{"compound": "cubic NbRuSb(110) on a cubic InSb(110) substrate", "method": "ML-r2SCAN+rVV10 with HSE06 band edges", "valence offset (film less substrate) [eV]": 0.14}
{"compound": "Cs₄Y₄W₇SO₃₂", "space_group": "P2₁/c", "method": "ML-r2SCAN and r2SCAN+rVV10", "static permittivity": 8.8}
{"compound": "SmSb₃Mo₂O₁₂", "space_group": "C2/c", "method": "ML-DFT (r2SCAN)", "hole mass [m_e]": 5.8}
{"compound": "Y₃ScO₆", "space_group": "Ia-3", "system": "Ir substitutional on Y (Ir_Y)", "method": "ML-hybrid DFT (HSE06)", "remark": "further charges may be stable", "transition level above valence band (+1/0) [eV]": 1.84}
{"compound": "B₂SbAsF₁₆", "space_group": "P-1", "method": "ML-r2SCAN+rVV10", "mean electron mass [electron masses]": 2.07}
{"compound": "CsK₂Ho(PO₄)₂", "space_group": "P-3m1", "method": "ML-DFT (r2SCAN)", "static permittivity": 9.2}
{"compound": "Sn₃TeO₈", "space_group": "Fdd2", "method": "ML-r2SCAN+U and HSE06", "static permittivity": 16.2}
{"compound": "Zn2SiAs2Se", "space_group": "I-4m2", "system": "neutral Se vacancy, Se-rich", "method": "ML-DFT (r2SCAN)", "defect formation energy [eV]": 3.38}
{"compound": "Pb(111) bonded to ThO₂(110)", "method": "ML-r2SCAN+rVV10 with HSE06 band edges", "electron barrier [eV]": 3.09}
{"compound": "K₃Pa₂NpN₆", "space_group": "C222₁", "method": "ML-DD-r2SCANH", "estimated band gap [eV]": 2.24}
{"compound": "Y₃Mg₂Ge₃(130) slab", "space_group": "Cmcm", "method": "an ML model of the study of adsorption in HSE06+D4 (starting from r2SCAN's structures)", "adsorption energy of H by HSE06+D4 [eV]": -1.05}
{"compound": "Ga₆Te₂S(100) slab", "space_group": "P2₁/c", "method": "ML-DFT (r2SCAN)", "work function [eV]": 4.43}